Surrogate-model predictions

Within ML-predicted r2SCAN+rVV10, a Sb$_2$Te(0001)/BaPdS$_2$(110) junction (remark: this method failed a lab check: work of separation) is found to have a work of separation of 0.3 J/m². a NdPt$_2$(111)/BaO(100) junction was studied in ML-predicted r2SCAN+rVV10 (remark: this method failed a lab check: work of separation), where its work of separation equals 1.3 J/m². Within ML-predicted r2SCAN+rVV10, a Ti$_5$Si$_3$(10$\bar{1}$0)/Rb$_2$S$_3$(100) junction (remark: this method failed a lab check: work of separation) is found to have a work of separation of 2.2 J/m². a fcc Co(100)/Ti(10$\bar{1}$0) junction was studied in ML-predicted r2SCAN+rVV10, where its work of separation equals 5.4 J/m². P63/mcm Ti5Si3(10-11) on P63/mmc Ti2InN(10-10) was studied in ML-predicted r2SCAN+rVV10, where its work of separation equals 2.5 J/m². Within ML-predicted r2SCAN+rVV10, a NiSb$_2$(110)/InGaAs$_2$(100) [zincblende (110)] junction (remark: this method failed a lab check: work of separation) is found to have a work of separation of 1.2 J/m². Within ML-predicted r2SCAN+rVV10, a LaOF(001)/ZnSnAs$_2$(100) junction is found to have a work of separation of 0.9 J/m². Within ML-predicted r2SCAN+rVV10, Pnma CaTiO3(010) on I-4 Cu2ZnSnS4(100) is found to have a work of separation of 0.4 J/m². a Ti$_3$B$_4$(001)/TiRu(100) junction was studied in ML-predicted r2SCAN+rVV10, where its work of separation equals 4.5 J/m². P4/mbm Nb3Si2(100) on P63/mmc BN(0001) was studied in ML-predicted r2SCAN+rVV10 (remark: this method failed a lab check: work of separation), where its work of separation equals 0.8 J/m². an Al(111)/Sr$_3$GaN$_3$(0001) junction was studied in ML-predicted r2SCAN+rVV10 (remark: this method failed a lab check: work of separation), where its work of separation equals 1.6 J/m². Within ML-predicted r2SCAN+rVV10, an IrGe$_4$(10$\bar{1}$1)/CuCrO$_2$(11$\bar{2}$0) junction (remark: this method failed a lab check: work of separation) is found to have a work of separation of 1.4 J/m².